Estimates, from a fitted model

Columns: ML-estimated band gap [eV]; ML-estimated bulk modulus B [GPa]
Fe4GeS8 is 0.74, 62
Cs2AgBiI4.81Br1.19 is 1.99, 19.2
LiNiPr2S4 is 0.93, 68
Ca0.25Cd0.75F2 is 7.21, 94
Al4C is 0.89, 112
Sm2O2.96F0.04 is 5.09, 146
F-43m MnF is 3.79, 70
Eu4Ge2MnO4Se6 is 1.68, 61
I-42d Cu0.94Tl0.06GaTe2 is 1.23, 49.3
Ag2Bi2Na6PtS8 is 1.30, 36.5
Pnma AgNb2S5 is 0.87, 65
HoZr0.0092Ni0.9108Sb is 0.16, 99
Lu7RbSe11 is 1.82, 49.3
BBr2LiNi2O3 is 3.25, 39.9
Ga1.8Cu0.2Se2.85 is 1.89, 44.9
CuIn0.94Ga0.06S2 is 1.53, 68